Properties predicted by machine learning for possibly hypothetical materials (not first-principles results):

crystal; functional; valence offset (film less substrate) [eV]
Ge(111) with a CaO2H2(0001) overlayer, lattice match 2; ML-r²SCAN+rVV10 with HSE06 band edges; -1.42